Estimated by a model fitted to DFT

estimated r²SCAN+rVV10 run on V3Sb(100) with a NiGe(001) overlayer finished: ideal work of separation = 3.2 J/m²
estimated r²SCAN+rVV10 run on monoclinic HfZrO4(001) [ferroelectric hafnia (100)] with a FeSn(20-21) overlayer (remark: this method failed a lab check: work of separation) finished: ideal work of separation = 0.8 J/m²